Rough figures, taken from calculations and perturbed at random

Calculations on the Al–Ta complex (Al_Hf–Ta_Hf) in baddeleyite-type hafnium(IV) oxide with approximate DFT-HSE06 (remark: the host may rearrange around Al_Hf–Ta_Hf(+2); the host may rearrange around Al_Hf(+1)) yield an association energy (Fermi level at the host's own trapped hole's level, positive = bound) of -0.22 eV.